Values estimated by a neural network for possibly hypothetical materials (not first-principles results).

crystal; symmetry; system; method; remark; result
RuIrO5; P-1; (010) surface; ML-r2SCAN+rVV10; -; work function φ 6.77 eV
MnGaIn2P4; P-3m1; -; ML-r²SCAN; -; bulk elastic modulus 71 GPa
Zn2In2Te5 homobilayer; -; -; ML-r2SCAN+rVV10; this method failed a lab check; energy per unit area required to separate the layers 0.308 J/m2
NbAsS5; C2/c; S_As; ML-r2SCAN with HSE06 band edges; further charges may be stable; acceptor ionization energy (0/-1) 0.90 eV
Al2GeO4(OH)2; Pna21; neutral V_O, O-rich; ML-r²SCAN; -; ΔEf 3.63 eV
Bi2NiAlBr6; P21/c; -; ML-HSE; -; estimated bandgap energy 1.29 eV
PdZnO3 deposited on InGaAs2; -; -; ML-r2SCAN with hybrid band edges; "a learned potential made the glass; this method failed a lab check"; ΔEc (barrier for electrons) 0.91 eV
cubic InN; -; Rh_In; ML-r2SCAN with HSE06 band edges; further charges may be stable; acceptor ionization energy (0/-1) 0.94 eV
CaYAgO3; P21/m; -; ML-r²SCAN; -; static dielectric constant κ 11.5
amorphous Si31.8Y6.5O38.2N23.4; -; -; ML-r²SCAN; a learned potential made the glass; formation energy per atom -2.27 eV per atom
La2SmSe3Cl3O9; P-1; -; ML-r2SCAN+U; -; bulk elastic modulus 48.9 GPa
ordered Mg0.5Hg0.5I2 (010) surface; P21/c; -; ML-r2SCAN+rVV10; -; surface energy σ 0.15 J/m2
amorphous B59H22N19 at 2.698 g/cm³; -; -; ML-r2SCAN+rVV10; a learned potential made the glass; modulus of elasticity in tension 452 GPa
Rh3GeSb2; Cmc21; -; ML-r²SCAN; -; Drude plasma energy ħΩ_p 2.79 eV
amorphous B21.4Si11.1K8.7O58.8; -; -; ML-r2SCAN+rVV10; a learned potential made the glass; formation energy per atom -2.64 eV per atom
P42/nmc ZrO2(100) on Pm-3m Sr3SnO(100); -; -; ML-r2SCAN+rVV10; this method failed a lab check; work per unit area to separate the interface into two free surfaces 1.54 J/m2